Rough figures, taken from calculations and perturbed at random

formula, system, theory, "pairing energy (La_Zr⁻¹ + N_O⁺⁴ → (La_Zr–N_O)⁺³, positive = bound) [eV]"
baddeleyite (ZrO₂), La–N complex (La_Zr–N_O), approximate HSE06, 1.18